Estimates, from a fitted model

For each compound: ML-estimated hardness [gigapascals]; ML-estimated bulk modulus K [GPa]; ML-estimated Young modulus [GPa]
Sm2Ge2Cd = 4.2, 77, 122
Ti0.44V0.56C [Fm-3m, cubic] = 34, 261, 484
HoGa5Al7 = 4.4, 77, 96
CsCeEuS3 = 1.8, 36.5, 53
YGeBr = 2.1, 31.4, 46.3
Fe6Si2SnO13 = 7.1, 144, 132
CuMn [Fd-3m, cubic] = 2.9, 99, 125
Pd0.9Ga0.1 [Fm-3m] = 1.7, 186, 139
Li3FeS3 = 1.9, 35.4, 48.8
LaTiC4 = 9, 117, 158
Nb3Sn0.99Pb0.01 = 5.4, 159, 109
Si1.6Ge0.4H2O3 = 3.5, 20.1, 37.4
Co4SiC4 = 12, 224, 256
YMnB4 = 23, 201, 415
Ho2CoGe2 [C2/m] = 6.2, 101, 151
PrSn = 2.4, 62, 88